Output of a DFT surrogate for real and hypothetical materials (not calculations).

ML-r²SCAN+rVV10 gives Sr₆P₂N (space group P3m1, no. 156) a ħω_p of 1.50 eV.
ML-r2SCAN predicts that Mn₂Ag₃Ba₂ (space group C2/m, no. 12) has a ħω_p of 2.38 eV.
ML-r2SCAN predicts that Sc4PdGa3 (space group P4/mmm) has a ħω_p of 3.51 eV.
ML-r2SCAN gives Ir₃CuCr₄ (space group I4/mmm, no. 139) a ħω_p of 3.62 eV.
ML-r2SCAN gives Ag₄Zn₄Al₆La (space group Cm, no. 8) a ħω_p of 4.28 eV.
ML-r2SCAN gives Te₂ScZn₃Sn₄ (space group P4̄m2, no. 115) a ħω_p of 3.89 eV.
ML-r2SCAN gives Pt₂Sc₃Ge₇ (space group Cmmm, no. 65) a ħω_p of 3.84 eV.
ML-r2SCAN gives Sn₈Rh₃Er₃ (space group Immm, no. 71) a ħω_p of 2.64 eV.
ML-r2SCAN gives Mo₇Zr (space group Im3̄m, no. 229) a ħω_p of 6.88 eV.
ML-r2SCAN predicts that Pt₁₀Ni₅Cu₅Sc₄ (space group Pmmm, no. 47) has a ħω_p of 3.44 eV.
ML-r2SCAN predicts that Ru₃FeBa₁₂O₂₈ (space group P1, no. 1) has a ħω_p of 0.32 eV.
ML-r2SCAN gives V₉Zr₁₇N₈ (space group P4̄m2, no. 115) a ħω_p of 1.75 eV.
ML-r2SCAN predicts that SnAg₁₂Zn₂Al₂Mg₄ (space group Immm, no. 71) has a ħω_p of 5.91 eV.
ML-r2SCAN predicts that MnIrAl (space group P-62m) has a ħω_p of 3.08 eV.
ML-r²SCAN+rVV10 predicts that Rh₅Mn₃Hf₂Se₁₀ (space group Pmm2, no. 25) has a ħω_p of 1.88 eV.
ML-r2SCAN gives ordered Ba₀.₅Ca₀.₅La (space group P4mm, no. 99) a ħω_p of 1.85 eV.